Estimates, from a fitted model

Columns: ML-estimated refractive index; ML-estimated bulk modulus [GPa]
LiNCs2 | 2.37, 14
Pb0.33Cd0.5356Ca0.0054Sr0.129F2 (space group Fm-3m) | 1.62, 78
Rb4Na12S4I2Cl2O2 | 1.75, 24
ReC5IO5 (space group Pnma) | 1.87, 13
Na6Mg2Se4SO16 | 1.63, 49
Co2GeTe4 | 3.45, 48
Eu0.24Ca1.76CoO4 | 2.32, 130
Cs2Sr3H16N8 | 1.67, 23
SeI4 (space group P2/c) | 3.23, 10
KPdF3 | 1.82, 67
KLi6NbO6 | 1.81, 80
Rb2PdCl4 | 1.64, 14
CoFeNaO6Te | 2.10, 130
CaAg2H4O2F4 | 1.56, 47
Li3SiH3S3O14 | 1.51, 37
Sr5Zn2H4SO12 | 1.71, 72